{"compound": "glassy silicon lanthanum scandium oxide (Si0.75La0.13Sc0.12O1.875)", "method": "ML-DFT-r2SCAN", "remark": "a learned potential made the glass", "energy of formation per atom [eV atom⁻¹]": -3.1}
{"compound": "orthorhombic RhFe2AlSe2", "space_group": "Fmmm, #69", "method": "ML-DFT-r2SCAN", "formation energy per atom [eV atom⁻¹]": -0.3}
{"compound": "Pd (palladium)", "system": "dilute Ba dopant", "method": "ML-DFT-r2SCAN", "solution enthalpy referenced to the pure solute element [eV]": 0.6}
{"compound": "ZnAl2GeP4", "space_group": "I-42m", "system": "(102) surface", "method": "ML-DFT-r2SCAN", "E_vac − E_VBM [eV]": 5.7}
{"compound": "Sc9Nb3C4N8", "space_group": "R-3", "system": "(0001) surface", "method": "ML-DFT-r2SCAN", "work function [eV]": 4.8}
{"compound": "orthorhombic TmRhGe", "space_group": "Pnma, #62", "system": "(011) facet", "method": "ML-DFT-r2SCAN", "work function [eV]": 3.2}
{"compound": "monolayer antimonene on PdBi2", "method": "ML-r2SCAN+rVV10 with HSE06 band edges", "remark": "this method failed a lab check", "electron barrier height [eV]": 0.6}
{"compound": "triclinic Be8Cd8Sn16AsP31", "space_group": "P1, #1", "method": "ML-r2SCANh", "static εr": 12}